Machine-learning estimates, not calculations

According to surrogate hybrid DFT (HSE06), an As–Sb defect pair (As_Ga–Sb_Ga) in GaAs has an E_bind (As_Ga[0] + Sb_Ga[+2] + e⁻ ⇌ (As_Ga–Sb_Ga)[+1], positive = bound) of 0.3 eV.
According to estimated hybrid DFT (HSE06), a La–Si defect pair (La_Ga–Si_Ga) in β-Ga2O3 (C2/m) has an E_bind (neutral defects, positive = bound) of 0.16 eV.
According to surrogate hybrid DFT (HSE06), a vacancy–Cu defect pair (V_Hf–Cu_i) in o-HfO2 (Pca21) has an E_bind (V_Hf[0] + Cu_i[+2] ⇌ (V_Hf–Cu_i)[+2], positive = bound) of 2.06 eV.
At the estimated hybrid DFT (HSE06) level, C on O's site next to C on O's site in θ-Al2O3 (C2/m) shows an E_bind (EF at midgap, positive = bound) of 3.1 eV.